# Values estimated by a neural network for materials that may not exist (not calculations)

| Crystal | Functional | Remark | Valence band offset Ev(AlAs) − Ev(Al₀.₆₂₅Ga₀.₃₇₅As₀.₅₆₂₅Sb₀.₄₃₇₅) [eV] |
|---|---|---|---|
| interface of AlAs with Al₀.₆₂₅Ga₀.₃₇₅As₀.₅₆₂₅Sb₀.₄₃₇₅ on InP(001) | ML-HSE06 + spin-orbit coupling | this method failed a lab check | -0.5 |